{"compound": "GaAs(111)B (F-43m) grown on NaInSe2(01-12) (R-3m)", "method": "ML-r²SCAN+rVV10", "remark": "this method failed a lab check", "interface separation energy [J m⁻²]": 0.7}
{"compound": "C(0001) (P6_3/mmc) grown on GdVO4(100) (I4_1/amd)", "method": "ML-r²SCAN+rVV10", "remark": "this method failed a lab check", "interface separation energy [J m⁻²]": 0.3}
{"compound": "KCl(100) (Fm-3m) grown on Ge2As2Te5(0001) (P-3m1)", "method": "ML-r²SCAN+rVV10", "remark": "this method failed a lab check", "interface separation energy [J m⁻²]": 0.2}
{"compound": "Ag2O3(010) (Fdd2) grown on TaAs2(20-1) (C2/m)", "method": "ML-r²SCAN+rVV10", "remark": "this method failed a lab check", "interface separation energy [J m⁻²]": 4.7}
{"compound": "LaNbO4(110) (C2/c) grown on CdSe(10-10) (P6_3mc)", "method": "ML-r²SCAN+rVV10", "remark": "this method failed a lab check", "interface separation energy [J m⁻²]": 0.7}
{"compound": "MoC(10-10) (P-6m2) grown on TaTe4(100) (P4/mcc)", "method": "ML-r²SCAN+rVV10", "remark": "this method failed a lab check", "interface separation energy [J m⁻²]": 0.8}
{"compound": "Ta5Ge3(211) (I4/mcm) grown on SnO2(110) (P4_2/mnm)", "method": "ML-r²SCAN+rVV10", "remark": "this method failed a lab check", "interface separation energy [J m⁻²]": 2.6}
{"compound": "Pnnm CuSe2(010) on P-1 Ca2V2O7(101)", "method": "ML-r²SCAN+rVV10", "remark": "this method failed a lab check", "interface separation energy [J m⁻²]": 0.3}
{"compound": "Pmn21 Ag3PS4(110) on R-3m KLaO2(10-14)", "method": "ML-r²SCAN+rVV10", "remark": "this method failed a lab check", "interface separation energy [J m⁻²]": 0.6}
{"compound": "Pd7Se4(100) (P2_12_12) grown on InSb(110) (F-43m)", "method": "ML-r²SCAN+rVV10", "remark": "this method failed a lab check", "interface separation energy [J m⁻²]": 1.6}
{"compound": "MoSe2(0001) (P6_3/mmc) grown on In4Sn3O12(001) (P-1)", "method": "ML-r²SCAN+rVV10", "remark": "this method failed a lab check", "interface separation energy [J m⁻²]": 0.5}
{"compound": "KF(100) (Fm-3m) grown on Ba2ZrO4(001) (I4/mmm)", "method": "ML-r²SCAN+rVV10", "remark": "this method failed a lab check", "interface separation energy [J m⁻²]": 0.6}
{"compound": "ScSi(010) (Cmcm) grown on Nb(110) (Im-3m)", "method": "ML-r²SCAN+rVV10", "remark": "this method failed a lab check", "interface separation energy [J m⁻²]": 2.8}
{"compound": "RuAl(110) (Pm-3m) grown on TiN(100) (Fm-3m)", "method": "ML-r²SCAN+rVV10", "remark": "this method failed a lab check", "interface separation energy [J m⁻²]": 2.6}
{"compound": "ZnTe(110) (F-43m) grown on ThO2(111) (Fm-3m)", "method": "ML-r²SCAN+rVV10", "remark": "this method failed a lab check", "interface separation energy [J m⁻²]": 0.4}
{"compound": "SrMg(111) (Pm-3m) grown on LiNbO2(0001) (P6_3/mmc)", "method": "ML-r²SCAN+rVV10", "remark": "this method failed a lab check", "interface separation energy [J m⁻²]": 0.9}
{"compound": "MgO(100) (Fm-3m) grown on Ta2C(0001) (P-3m1), coincidence cell 4", "method": "ML-r²SCAN+rVV10", "remark": "this method failed a lab check", "interface separation energy [J m⁻²]": 1.4}
{"compound": "I4/mmm In(110) on C2/c SrGeO3(10-1)", "method": "ML-r²SCAN+rVV10", "remark": "this method failed a lab check", "interface separation energy [J m⁻²]": 0.5}
{"compound": "IrF3(10-11) (R-3c) grown on RuO2(110) (P4_2/mnm)", "method": "ML-r²SCAN+rVV10", "remark": "this method failed a lab check", "interface separation energy [J m⁻²]": 2.0}
{"compound": "CuBSe2(103) (I-42d) grown on RbDyO2(10-14) (R-3m)", "method": "ML-r²SCAN+rVV10", "remark": "this method failed a lab check", "interface separation energy [J m⁻²]": 0.7}
{"compound": "La(0001) (P6_3/mmc) grown on Ta2GaC(0001) (P6_3/mmc)", "method": "ML-r²SCAN+rVV10", "remark": "this method failed a lab check", "interface separation energy [J m⁻²]": 3.2}
{"compound": "MoS2(0001) (P6_3/mmc) grown on Ga2O3(100) (C2/m)", "method": "ML-r²SCAN+rVV10", "remark": "this method failed a lab check", "interface separation energy [J m⁻²]": 0.4}
{"compound": "Na3AgO2(110) (Ibam) grown on SrS(100) (Fm-3m)", "method": "ML-r²SCAN+rVV10", "remark": "this method failed a lab check", "interface separation energy [J m⁻²]": 0.8}
{"compound": "GaPO4(10-12) (P3_121) grown on BaZnF4(010) (Cmc2_1)", "method": "ML-r²SCAN+rVV10", "remark": "this method failed a lab check", "interface separation energy [J m⁻²]": 0.9}
{"compound": "P4/mmm MnGa(001) on R-3m Al4C3(0001)", "method": "ML-r²SCAN+rVV10", "remark": "this method failed a lab check", "interface separation energy [J m⁻²]": 1.6}
{"compound": "CuGaSe2(110) (I-42d) grown on Ba3P2O8(0001) (R-3m)", "method": "ML-r²SCAN+rVV10", "remark": "this method failed a lab check", "interface separation energy [J m⁻²]": 0.2}
{"compound": "I4/mmm Sr2TiO4(110) on F-43m InAs(110), fit 2", "method": "ML-r²SCAN+rVV10", "remark": "this method failed a lab check", "interface separation energy [J m⁻²]": 0.8}
{"compound": "MgAu(111) (Pm-3m) grown on La2O3(0001) (P-3m1)", "method": "ML-r²SCAN+rVV10", "remark": "this method failed a lab check", "interface separation energy [J m⁻²]": 1.1}
{"compound": "K2ZnO2(001) (I4/mmm) grown on LaOCl(001) (P4/nmm)", "method": "ML-r²SCAN+rVV10", "remark": "this method failed a lab check", "interface separation energy [J m⁻²]": 0.2}
{"compound": "Nb4AlC3(0001) (P6_3/mmc) grown on ZnCl2(010) (Pna2_1)", "method": "ML-r²SCAN+rVV10", "remark": "this method failed a lab check", "interface separation energy [J m⁻²]": 1.7}
{"compound": "NaInSe2(01-12) (R-3m) grown on MgO(100) (Fm-3m)", "method": "ML-r²SCAN+rVV10", "remark": "this method failed a lab check", "interface separation energy [J m⁻²]": 0.3}
{"compound": "Rh(110) (Fm-3m) grown on BaSrTi2O6(100) (I4mm) [perovskite (110)]", "method": "ML-r²SCAN+rVV10", "remark": "this method failed a lab check", "interface separation energy [J m⁻²]": 1.8}